Learned estimates of DFT results for materials that may not exist (not simulated directly)

With ML-HSE06+SOC, we obtain for the interface of InP1−xSbx (x = 0.4375) with AlxGa1−xSb (x = 0.875) (substrate: InP(001)) (remark: this method failed a lab check) a CBO (Al0.875Ga0.125Sb relative to InP0.5625Sb0.4375) of 0.5 eV.
Calculations on the interface of LaGaxSc1−xO3 (x = 0.75) with KTaO3 (substrate: NaNbO3(001)) with an ML model of a dielectric-dependent hybrid+SOC (remark: this method failed a lab check) yield a VBO (LaGa0.75Sc0.25O3 relative to KTaO3) of 0.2 eV.
With ML-r2SCAN+rVV10 with HSE06 band edges, we obtain for Al on Zn's site in Zn2TeSe in P3m1 (remark: further charges may be stable) a (+/0) defect level above the top of the valence band of 1.4 eV.
With ML-DFT-r2SCAN, we obtain for a HfOs contact to AlN(10-10) an interfacial energy γ of 2.4 J/m^2.